Neural-network predictions for materials that may not exist (not calculations)

When orthorhombic Sc12Pd5Sb (Immm, No. 71) is calculated with ML-DFT (r2SCAN), the Drude plasma energy ħΩ_p is 1.50 eV.